Estimates for ideal, clean interfaces

film of NiSi2(110) [Fm-3m] on HfSi(001) [Pnma] by estimated r²SCAN+rVV10 -> work of separation 2.21 J/m²
film of NbPd3(101) [I4/mmm] on NbN(100) [Fm-3m] by estimated r²SCAN+rVV10 -> work of separation 3.06 J/m²
P-3m1 La2O2S(0001) on Fm-3m CaS(100) by estimated r²SCAN+rVV10 -> work of separation 0.56 J/m²
film of Ag(111) [Fm-3m] on UO2F2(0001) [R-3m] by estimated r²SCAN+rVV10 (remark: this method failed a lab check: work of separation) -> work of separation 0.44 J/m²
film of HoHg(110) [Pm-3m] on LuMg(110) [Pm-3m] by estimated r²SCAN+rVV10 -> work of separation 2.39 J/m²
P6/mmm YbSi2(11-20) on Fm-3m Pd(111) by estimated r²SCAN+rVV10 -> work of separation 3.94 J/m²
C2/m Pt3Si(10-1) on I-42d AgAlTe2(101) by estimated r²SCAN+rVV10 (remark: this method failed a lab check: work of separation) -> work of separation 1.39 J/m²
P-3m1 TiTe2(0001) on Pm-3m PrB6(111) by estimated r²SCAN+rVV10 -> work of separation 0.51 J/m²